Estimates from a network trained on simulations (not calculations):

formula & theory & remark & work of separation W_sep [J/m2] \\
\hline
SnF3(111) [Fm-3m]/Sr3BiN(110) [Pm-3m] interface & ML-r²SCAN+rVV10 & this method failed a lab check & 1.8 \\